Surrogate-model predictions

The complex formed by a lithium interstitial defect and tungsten substituting for gallium in GaN was studied in ML-HSE06 hybrid DFT, where its complex binding energy (W$_\text{Ga}^{+1}$ + Li$_\text{i}^{+1}$ -> (W$_\text{Ga}$-Li$_\text{i}$)$^{+2}$, positive means attraction) equals -0.28 eV.
I on Si's site next to N on C's site in 4H-SiC (P63mc) was studied in surrogate HSE06 hybrid DFT, where its complex binding energy (I$_\text{Si}^{0}$ + N$_\text{C}^{+1}$ -> (I$_\text{Si}$-N$_\text{C}$)$^{+1}$, positive means attraction) equals 1.1 eV.
B on Zn's site next to C on Zn's site in zinc-blende ZnSe (F-43m) was studied in ML-estimated HSE06 hybrid DFT, where its complex binding energy (B$_\text{Zn}^{+1}$ + C$_\text{Zn}^{0}$ -> (B$_\text{Zn}$-C$_\text{Zn}$)$^{+1}$, positive means attraction) equals 0.66 eV.
Within surrogate HSE06 hybrid DFT, the complex formed by nickel substituting for lanthanum and carbon substituting for lanthanum in hexagonal La$_{2}$O$_{3}$ is found to have a complex binding energy (C$_\text{La}^{-1}$ + Ni$_\text{La}^{-2}$ -> (C$_\text{La}$-Ni$_\text{La}$)$^{-3}$, positive means attraction) of 0.89 eV.
Within surrogate HSE06 hybrid DFT, the complex formed by tin substituting for aluminum and lithium substituting for aluminum in corundum (Al$_{2}$O$_{3}$) is found to have a complex binding energy (Li$_\text{Al}^{-2}$ + Sn$_\text{Al}^{+1}$ -> (Li$_\text{Al}$-Sn$_\text{Al}$)$^{-1}$, positive means attraction) of 1.2 eV.
The complex formed by a substitutional magnesium impurity and a substitutional gold impurity in diamond (C) was studied in surrogate HSE06 hybrid DFT, where its complex binding energy (Au$_\text{C}^{-1}$ + Mg$_\text{C}^{-2}$ -> (Au$_\text{C}$-Mg$_\text{C}$)$^{-3}$, positive means attraction) equals 2.33 eV.
The complex formed by a vanadium interstitial defect and zinc substituting for aluminum in AlN was studied in surrogate HSE06 hybrid DFT, where its complex binding energy (Zn$_\text{Al}^{-1}$ + vanadium$_\text{i}^{+1}$ -> (Zn$_\text{Al}$-vanadium$_\text{i}$)$^{0}$, positive means attraction) equals 1 eV.
The complex formed by a silicon vacancy and boron substituting for silicon in alpha-quartz SiO$_{2}$ (P3$_{2}$21) was studied in estimated HSE06 hybrid DFT, where its complex binding energy (neutral pair from neutral constituents, positive means attraction) equals 1.58 eV.
Within estimated HSE06 hybrid DFT, the complex formed by a nitrogen interstitial defect and boron substituting for hafnium in monoclinic HfO$_{2}$ (P2$_{1}$/c) is found to have a complex binding energy (B$_\text{Hf}^{-1}$ + N$_\text{i}^{-3}$ -> (B$_\text{Hf}$-N$_\text{i}$)$^{-4}$, positive means attraction) of 0.66 eV.
Within estimated HSE06 hybrid DFT, a vacancy of N next to interstitial Na in Si2N2O (Cmc21) is found to have a complex binding energy (V$_\text{N}^{-1}$ + Na$_\text{i}^{-1}$ -> (V$_\text{N}$-Na$_\text{i}$)$^{-2}$, positive means attraction) of 1.73 eV.
The complex formed by silicon substituting for gallium and arsenic substituting for oxygen in monoclinic Ga$_{2}$O$_{3}$ was studied in estimated HSE06 hybrid DFT, where its complex binding energy (As$_\text{O}^{-1}$ + Si$_\text{Ga}^{+1}$ -> (As$_\text{O}$-Si$_\text{Ga}$)$^{0}$, positive means attraction) equals 0.45 eV.
Within ML-estimated HSE06 hybrid DFT, the complex formed by a fluorine interstitial defect and aluminum substituting for titanium in anatase TiO$_{2}$ is found to have a complex binding energy (Fermi level at the host's own trapped hole's level, positive means attraction) of 0.36 eV.